Rough figures, taken from calculations and perturbed at random.

The conduction band offset of Sb2Te2Se with respect to PtS2 that approximate r2SCAN+rVV10 with HSE06 band edges assigns to a vertical Sb2Te2Se/PtS2 heterostructure of monolayers is -0.88 eV.
If you need the conduction band offset of CaI2 with respect to SbI3 for a vertical CaI2/SbI3 heterostructure of monolayers, approximate r2SCAN+rVV10 with HSE06 band edges gives about 1.32 eV.
Property: conduction band offset of Sb2Te2Se with respect to InSe; system: a vertical Sb2Te2Se/InSe heterostructure of monolayers; approximate r2SCAN+rVV10 with HSE06 band edges value: about -0.55 eV.
The approximate r2SCAN+rVV10 with HSE06 band edges functional places the conduction band offset of MoTeSe with respect to Mo0.25W0.75Se2 for MoTeSe on Mo0.25W0.75Se2 at -0.59 eV.
When WS2 on Mo0.25W0.75Te2 is treated with approximate r2SCAN+rVV10 with HSE06 band edges, the conduction band offset of WS2 with respect to Mo0.25W0.75Te2 is about 0.39 eV.
Entry for a vertical PdSe2/MoSe2 heterostructure of monolayers: approximate r2SCAN+rVV10 with HSE06 band edges conduction band offset of PdSe2 with respect to MoSe2 = 0.5 eV.
Our approximate r2SCAN+rVV10 with HSE06 band edges estimate of the conduction band offset of PtO2 with respect to HfS3 for PtO2 on HfS3 is about -0.09 eV.
